tetragonal La10Te4Se2S6O3 (P4_1); ML-DFT (r2SCAN); static dielectric constant: 21.1
tetragonal LaPr3Te8Pd2Pt6C4(001) (I4/mmm); ML-DFT (r2SCAN); work function: 4.61 eV